Machine-learning estimates, not calculations

According to surrogate r2SCAN+rVV10, monoclinic Cu$_2$SiS$_3$(010)/rhombohedral cadmium cyanamide (01$\bar{1}$2) has an ideal work of separation (W$_{sep}$) of 1.16 J m⁻².
At the surrogate r2SCAN+rVV10 level, orthorhombic nickel monosilicide (011)/orthorhombic dicesium trisulfide (110) (remark: this method failed a lab check: work of separation) shows an ideal work of separation (W$_{sep}$) of 0.68 J m⁻².
According to surrogate r2SCAN+rVV10, orthorhombic Sr$_2$GeSe$_4$(010)/tetragonal zirconia(100) has an ideal work of separation (W$_{sep}$) of 0.78 J m⁻².
At the surrogate r2SCAN+rVV10 level, cubic lanthanum dihydride (111)/cubic magnesium oxide (100) (remark: this method failed a lab check: work of separation) shows an ideal work of separation (W$_{sep}$) of 0.42 J m⁻².
According to surrogate r2SCAN+rVV10, P6422 TaSi2(0001) on P6/mmm HfB2(0001) has an ideal work of separation (W$_{sep}$) of 5.23 J m⁻².
According to surrogate r2SCAN+rVV10, orthorhombic IrGe(001)/hexagonal yttrium disilicide (10$\bar{1}$1) has an ideal work of separation (W$_{sep}$) of 2.6 J m⁻².
According to surrogate r2SCAN+rVV10, I-42d CuAlSe2(110) on P21/c Sr2B2O5(001) has an ideal work of separation (W$_{sep}$) of 1.15 J m⁻².
According to surrogate r2SCAN+rVV10, hexagonal strontium(10$\bar{1}$0)/hexagonal indium nitride (0001)A (remark: this method failed a lab check: work of separation) has an ideal work of separation (W$_{sep}$) of 2.11 J m⁻².
At the surrogate r2SCAN+rVV10 level, niobium(110) on top of gallium phosphate (01$\bar{1}$2) (berlinite structure) (remark: this method failed a lab check: a work of adhesion's change between two substrates) shows a separation work of 2.27 J m⁻².
At the surrogate r2SCAN+rVV10 level, cubic yttrium monoselenide (100)/tetragonal TiAlN$_2$(001) [rock salt (100)] shows an ideal work of separation (W$_{sep}$) of 0.94 J m⁻².
At the surrogate r2SCAN+rVV10 level, cubic molybdenum(110)/tetragonal barium molybdate (112) (remark: this method failed a lab check: work of separation) shows an ideal work of separation (W$_{sep}$) of 1.27 J m⁻².
According to surrogate r2SCAN+rVV10, monoclinic lanthanum oxyorthosilicate (100)/rhombohedral RbSmO$_2$(10$\bar{1}$4) has an ideal work of separation (W$_{sep}$) of 1.17 J m⁻².